Hg0.1875Cd0.8125S0.125Te0.875/In0.75Al0.25As0.125Sb0.875 on In0.8125Ga0.1875Sb(001) by ML-HSE06 + SOC (remark: this method failed a lab check) → valence band offset of Hg0.1875Cd0.8125S0.125Te0.875 with respect to In0.75Al0.25As0.125Sb0.875 -0.48 eV
junction between In0.25Ga0.75As0.3125Sb0.6875 and In0.75Al0.25As0.875Sb0.125, strained to InP (001) by ML-HSE06 + SOC (remark: this method failed a lab check) → valence band offset of In0.25Ga0.75As0.3125Sb0.6875 with respect to In0.75Al0.25As0.875Sb0.125 0.55 eV